# Properties predicted by machine learning

## YbPtGe2 [Immm, #71]
ML-r²SCAN results
plasma frequency: 2.78 eV

## Y2O2S [P-3m1, #164], N substituting for O
ML-HSE06 results
remark: further charges may be stable
transition level ε(−/0) measured from the VBM: 1.12 eV

## interface between largely disordered NbPt and SiO2
ML-r²SCAN results
remark: a learned potential made the glass; this method failed a lab check
effective gate work function φ_m,eff: 4.29 eV

## bilayer BiCl(OH)2 (group 62)
ML-r²SCAN+rVV10 results
remark: this method failed a lab check
work of separation: 0.643 J m⁻²

## TiSnWO7 [R-3m, #166], O vacancy defect, growth conditions most conducive to defect formation
ML-r²SCAN with HSE06 band edges results
remark: further charges may be stable
E_form (E_F at midgap): 0.08 eV

## Zr5CoNi [Cc, #9]
ML-r²SCAN results
shear modulus: 27.0 GPa

## TiRuRh [P-62m], (30-32) surface
ML-r²SCAN results
work function Φ: 4.41 eV

## CaZnCr3O8 [Pm]
ML-r²SCAN+U results
compression modulus: 120 GPa

## Ca3GeO (100) [Imma] covered by Ca (111) [Fm-3m], fit 2
ML-r²SCAN+rVV10 results
remark: this method failed a lab check
work of separation: 0.73 J m⁻²

## amorphous SiO2/HfO2 stack with an oxide layer whose cations are 75% barium and 25% uranium
ML-r²SCAN results
remark: a learned potential made the glass; this method failed a lab check; the HfO2 is largely crystalline
threshold voltage shift ΔV_th: -0.906 V

## LaAlO3 [Pnma, #62], La/Al site exchange, charge: 0
ML-r²SCAN+U results
site-exchange energy for two neighboring atoms: 7.93 eV

## monolayer ZrS2 on Sb(0001)
ML-r²SCAN+rVV10 with HSE06 band edges results
remark: this method failed a lab check
Schottky barrier Φ_n: 0.25 eV